Estimates for ideal, clean interfaces

{"compound": "ZrRh3(110)/Ba3V2O8(0001) interface", "method": "ML-estimated r²SCAN+rVV10", "remark": "this method failed a lab check: work of separation", "work of separation [J m⁻²]": 1.09}
{"compound": "Fm-3m Cu(110) on P63/mmc V2AlC(0001)", "method": "ML-estimated r²SCAN+rVV10", "work of separation [J m⁻²]": 4.15}